RaCa3Ti4O12 (P4/mmm) by ML-r2SCAN -> effective mass of electrons 0.73 m₀
Mg2ZnS3 (Fdd2) by ML-r2SCAN -> estimated band gap 3.57 eV
Sr2Ca4Ce3O12 (I4_1/acd) by ML-r²SCAN+U -> effective mass of electrons 48 m₀
TlV4S8(0001) surface (R3m) by ML-r2SCAN -> adsorption energy E_ads of H at the r2SCAN level -0.17 eV
hexagonal MoTe2(0001) covered by rutile CoF2(100), lattice match 2 by ML-r²SCAN+rVV10 (remark: this method failed a lab check) -> W_sep 0.30 J m-2
Li3Tl3ZrS8 (R-3m) by ML-r2SCAN -> m_h* 0.88 m₀
Ce2Hf6SN6O5 (P6_3/m) by ML-DD-RSH-CAM -> estimated band gap 2.12 eV
Mg4Zn2In9Ag9 (C2), (010) surface by an ML model of the study of adsorption in HSE06+D4 (starting from r²SCAN's structures) -> HSE06+D4 adsorption energy of hydrogen -0.04 eV